| Compound | Space group | System | Theory | Remark | Result |
|---|---|---|---|---|---|
| NaTaO3(120)/CuZn(110) interface | - | - | ML-r²SCAN+rVV10 | this method failed a lab check | reversible work per unit area to separate the interface into two free surfaces 0.6 J m⁻² |
| AgBiS2 (silver bismuth sulfide) | R-3m | N at the S position (N_S), growth conditions most conducive to defect formation | ML-r²SCAN with HSE06 band edges | further charges may be stable | formation energy with the Fermi level at midgap 3.1 eV |
| Ag3BaTe4O12 | P1 | - | ML-r²SCAN | - | shear modulus 26 GPa |
| Sr-Mg-Al compound SrMg7Al5 | Imm2 | - | ML-r²SCAN | - | predicted band gap 0.0 eV |
| Ba-Ni-Bi compound BaNiBi2 | I4/mmm | (101) facet | ML-r²SCAN | - | workfunction 3.9 eV |
| W | Pm-3n | dilute Cu solute | ML-r²SCAN | - | heat of solution with respect to the pure elemental solute 1.2 eV |
| As10Ge32S58 glass | - | - | ML-r²SCAN+rVV10 | a learned potential made the glass | gravimetric density 3.1 g/cc |
| CuZn(110) on YF3(001) (β-YF3 structure) | - | - | ML-r²SCAN+rVV10 with HSE06 band edges | - | Schottky barrier Φn 4.3 eV |
| Zn2MnN3 (zinc manganese nitride) | Cmc2_1 | (130) facet | ML-GGA-PBEsol | - | surface energy per unit area 1.3 J m⁻² |
| Co2GeO4 | Fd-3m | one germanium and one cobalt atom with their lattice sites swapped, charge: 0 | ML-r²SCAN+U | - | swap energy ΔE_swap for two nearby atoms 2.7 eV |
| Zn0.625Mg0.375S0.9375Te0.0625/GaAs0.125Sb0.875 heterojunction grown on GaSb(110) | - | - | ML-HSE06 + SOC | this method failed a lab check | conduction-band offset (second layer minus the first layer) 0.3 eV |
| NaAu3Al5P (sodium gold aluminum phosphide) | P-3m1 | - | ML-HSE | - | predicted band gap 0.0 eV |
| RbSb2 | C2/m | Mo on Sb's site | ML-r²SCAN+rVV10 with HSE06 band edges | further charges may be stable | (0/-1) CTL above the VBM 0.6 eV |
| La2AlO3N | I4mm | Sb at the O position (Sb_O), growth conditions most conducive to defect formation | ML-r²SCAN with HSE06 band edges | further charges may be stable | formation energy with the Fermi level at midgap 5.3 eV |
| Si0.5La0.46Y0.04O1.75 glass | - | - | an ML model of a learned potential | - | specific mass 4.5 g/cc |
| Ta0.4La0.38Si0.22O2.01 glass | - | - | ML-r²SCAN | a learned potential made the glass | per-atom formation energy -3.3 eV/atom |
| Ni-Ga-Zn compound NiGa3Zn4 | I4/mmm | - | ML-r²SCAN | - | predicted band gap 0.0 eV |
| Au-Cu compound Au7Cu | Fm-3m | - | ML-r²SCAN | without LO-TO splitting | ω_max(Γ) 163 cm⁻¹ |
| TiCo2 on Ga2AsP(001) | - | - | ML-r²SCAN | - | specific interfacial energy 0.8 J m⁻² |
| LaAlO3(10−14)/Ga(010) interface | - | - | ML-r²SCAN+rVV10 | this method failed a lab check | reversible work per unit area to separate the interface into two free surfaces 1.0 J m⁻² |
| AlAs0.3125Sb0.6875/Al0.625Ga0.375As0.75Sb0.25 heterojunction grown on InAs(110) | - | - | ML-HSE06 + SOC | this method failed a lab check | conduction-band offset (second layer minus the first layer) -0.5 eV |
| Mg4Rh3Cu | I4/mmm | - | ML-r²SCAN | - | ωp 5.4 eV |
| Sr24CeZr5O36 (strontium cerium zirconium oxide) | P-3 | (11-20) facet | ML-r²SCAN | - | ionization energy 4.0 eV |
| melt-quenched amorphous Al–Ca–Si–O (28.8 at.% Al, 9.1 at.% Ca, 3.3 at.% Si and 58.8 at.% O) | - | - | ML-r²SCAN+rVV10 | a learned potential made the glass | gravimetric density 2.9 g/cc |
| bilayer MgCu3Cl2(OH)6 | - | - | ML-r²SCAN+rVV10 | this method failed a lab check | energy per unit area required to separate the layers 0.74 J m⁻² |
| Cu2SnSiSSe3 | Cm | H at the S position (H_S), growth conditions most conducive to defect formation | ML-r²SCAN with HSE06 band edges | further charges may be stable | formation energy with the Fermi level at midgap 1.5 eV |
| Zr-Ni-In compound ZrNi9In2 | R-3m | one indium and one zirconium atom with their lattice sites swapped, charge: 0 | ML-r²SCAN | - | swap energy ΔE_swap for two nearby atoms 0.5 eV |
| Y-Mg-Al-Zn compound YMgAlZn4 | P31m | (0001) facet | ML-RPBE | - | hydrogen adsorption energy calculated with the RPBE functional 0.0 eV |
| Sn | Fd-3m | dilute Ba solute | ML-r²SCAN | - | heat of solution with respect to the pure elemental solute 0.0 eV |
| C22H36N4O12 | P-1 | N_i migration, ion charge: 2, path: the easiest | ML-HSE06 on a learned potential's paths | - | migration barrier 0.8 eV |
| Hf-Pt-V compound HfPtV | P-62m | (11-21) facet | an ML model of the study of adsorption in HSE06+D4 (starting from r²SCAN's structures) | - | hydrogen adsorption energy E_ads at the HSE06-D4 level -1.3 eV |
| film of fcc Rh(100) on cubic LaP(100) | - | - | ML-r²SCAN+rVV10 | this method failed a lab check | work per unit area to separate the interface into two free surfaces 3.3 J m⁻² |